Estimated by a model fitted to DFT

According to ML-predicted hybrid DFT (HSE06), an arsenic-for-silicon substitution paired with a selenium-for-silicon substitution in 3C-silicon carbide [F-43m, no. 216] has an association energy for (As_Si-Se_Si)•• from As_Si• + Se_Si• (isolated defects minus complex) of -0.4 eV.
According to ML-hybrid DFT (HSE06), N on O's site next to interstitial N in monoclinic HfO2 [P21/c] has an association energy for neutral defects (isolated defects minus complex) of 2.47 eV.
At the estimated hybrid DFT (HSE06) level, a titanium-for-tungsten substitution paired with a hydrogen interstitial in 2H-tungsten diselenide shows an association energy for neutral defects (isolated defects minus complex) of 1.65 eV.
According to ML-estimated hybrid DFT (HSE06), an indium-for-zirconium substitution paired with a scandium-for-zirconium substitution in m-zirconium dioxide has an association energy for Fermi level at the host's own trapped hole's level (isolated defects minus complex) of 0.61 eV.
According to ML-hybrid DFT (HSE06), La on Ga's site next to Re on Ga's site in zinc-blende GaAs [F-43m] has an association energy for neutral defects (isolated defects minus complex) of 0.19 eV.
According to ML-estimated hybrid DFT (HSE06), Si on Ga's site next to Si on Ga's site in β-Ga2O3 [C2/m] has an association energy for (Si_Ga-Si_Ga)•• from Si_Ga• + Si_Ga• (isolated defects minus complex) of -0.3 eV.
At the ML-hybrid DFT (HSE06) level, a fluorine-for-oxygen substitution paired with a copper interstitial in α-quartz silicon dioxide [P3_221, no. 154] shows an association energy for neutral defects (isolated defects minus complex) of 4.15 eV.
According to ML-estimated hybrid DFT (HSE06), interstitial O next to interstitial O in wurtzite GaN [P63mc] has an association energy for E_F at the VBM (isolated defects minus complex) of 0.87 eV.
According to surrogate hybrid DFT (HSE06), Cu on In's site next to Sr on In's site in bixbyite In2O3 [Ia-3] has an association energy for (Cu_In-Sr_In)′ from Cu_In× + Sr_In′ (isolated defects minus complex) of 0.51 eV.